A fitted model's guesses for real and hypothetical materials (not simulated directly)

* gold in nickel at 850 K: ML-r²SCAN Gibbs free energy of grain boundary segregation -0.59 eV
* Ta in Pd at 800 K: ML-r²SCAN Gibbs free energy of grain boundary segregation -0.03 eV
* arsenic in aluminum at 850 K: ML-r²SCAN Gibbs free energy of grain boundary segregation -0.46 eV
* hydrogen in titanium at 600 K: ML-r²SCAN Gibbs free energy of grain boundary segregation 0.01 eV